Task: estimate the ML-HSE06+SOC result for SiGe (Ge fraction 0.90625)/SiGe (Ge fraction 0.5), pseudomorphic on GaAs(110) (remark: this method failed a lab check).
Answer: E_v(Si0.09375Ge0.90625) - E_v(Si0.5Ge0.5) 0.27 eV

Q: What does an ML model of a learned potential give for amorphous Si65Sc35 oxide?
A: The mass density is 2.65 g/cc.

Q: What does ML-r2SCAN+rVV10 with HSE06 band edges give for SrCN2(11-20)/PbTe(100)?
A: The E_v(SrCN2) - E_v(PbTe) is -1.34 eV.

Task: estimate the ML-r2SCAN+rVV10 result for a-Ta0.76N0.24 (ρ = 2.865 g/cm³) (remark: a learned potential made the glass).
Answer: Young's modulus 295 GPa

Q: What does ML-DFT (r2SCAN) give for amorphous ZrO2 with a Sr3W overlayer, interfacial oxygen 7 nm⁻² (remark: a learned potential made the glass; this method failed a lab check)?
A: The Φ_m,eff is 3.51 eV.

Q: What does ML-hybrid DFT (HSE06) give for cubic Ag4Ru (space group #229)?
A: The predicted band-gap energy is 0.00 eV.

Task: estimate the ML-r2SCAN with HSE06 band edges result for Nb on the In site in monoclinic InTbSiO5 (space group #15) (remark: further charges may be stable; 4f levels left out).
Answer: (0/+1) CTL above the VBM 4.08 eV

Task: estimate the ML-DFT (r2SCAN) result for the neutral As vacancy in tetragonal Ba2GeSiAs4 (space group #113) (at the As-rich extreme).
Answer: formation enthalpy 1.31 eV

Task: estimate the ML-DFT (r2SCAN) result for Zn3Ga6Ge3As4P8 (space group C2).
Answer: bulk modulus B_0 81 GPa

Q: What does ML-r2SCAN+rVV10 give for a-In0.58Al0.42Ox (remark: a learned potential made the glass)?
A: The Young's modulus is 120 GPa.

Task: estimate the ML-hybrid DFT (HSE06) result for monoclinic PaSr2Cs3Se6 (space group #12).
Answer: predicted band-gap energy 2.92 eV

Task: estimate the ML-r2SCAN+rVV10 result for single-layer h-BN supported on NiSi2(110).
Answer: unrelaxed work of adhesion 0.32 J m-2

Task: estimate the ML-DFT (r2SCAN) result for tetragonal Ni7SiBi2 (space group #139).
Answer: Drude plasma frequency 3.78 eV

Q: What does ML-r2SCAN+rVV10 give for a (100) slab of monoclinic CdPdS3 (space group #12) (from the bulk band edges)?
A: The VBM depth below vacuum is 5.74 eV.

Task: estimate the ML-r2SCAN+rVV10 result for bilayer NbNiTe5 (remark: this method failed a lab check).
Answer: separation energy per unit area 0.351 J m-2

Task: estimate the ML-r2SCAN with HSE06 band edges result for the VRh/3C-SiC(110) interface (remark: this method failed a lab check).
Answer: Φ_Bn 0.61 eV

Task: estimate the ML-hybrid DFT (HSE06) result for CaAs2O6 (space group Pnma).
Answer: predicted band-gap energy 3.99 eV

Task: estimate the ML model of the study of adsorption in HSE06+D4 (starting from r2SCAN's structures) result for the (10-11) surface of MgZr3Ag2O3 (space group R-3m).
Answer: HSE06+D4 adsorption energy of nitrogen -1.96 eV

Q: What does ML-DFT (r2SCAN) give for orthorhombic GaAl3Ge3O (space group #44) (remark: without LO-TO splitting)?
A: The highest phonon wavenumber at q = 0 (without LO–TO splitting) is 523 cm^-1.

Q: What does ML-r2SCAN+rVV10 give for a Zr5Te4(100)/CaWO4(001) junction (remark: this method failed a lab check)?
A: The work of separation per unit area is 0.45 J m-2.

Q: What does ML-r2SCAN+rVV10 give for a (001) slab of triclinic Sb2SeBr4 (space group #1) (from the bulk band edges)?
A: The VBM depth below vacuum is 6.42 eV.

Task: estimate the ML-r2SCAN+rVV10 result for C2/m TaTe2(20-1) on I222 Ag2BaSnS4(010) (remark: this method failed a lab check).
Answer: work of separation per unit area 0.25 J m-2

Q: What does ML-r2SCAN+rVV10 give for trigonal AgCuP (space group #156)?
A: The formation energy from the elements is 0.06 eV atom⁻¹.

Q: What does ML-hybrid DFT (HSE06) give for TeSeO6 (space group R-3)?
A: The electronic contribution to the dielectric constant is 4.53.